Estimates, from a fitted model

compound | ML-estimated total thermal conductivity [W m⁻¹ K⁻¹]
RuPdGe4: 11.1
ZrCoSi: 8.1
CuCr₀.₄₇Sn₁.₅₃S₄: 1.09
CdSiSb2: 4.68
YbCd₂P₅Ge₂: 3.51
KZnBi: 2.11
LiMg₀.₉₅Zn₀.₀₅As: 5.5
CsNi₃Sb₃O₁₁: 3.86